Predictions of a model fitted to DFT for known or invented materials (not first-principles results):

ML-r2SCAN with HSE06 band edges run on YC2/BeTe(110) stack (remark: this method failed a lab check) finished: n-type barrier height = 1.41 eV
ML-DFT-r2SCAN run on AuPb2/BAs(001) stack finished: interfacial energy σ = 0.57 J/m2
ML-r2SCAN+rVV10 run on AuAlSe2 (P42/m) finished: me* = 0.66 mₑ
ML-DFT-r2SCAN run on MgAg4HgTe4 (R-3m) (remark: without LO-TO splitting) finished: maximum zone-center phonon frequency (no LO-TO splitting) = 204 cm-1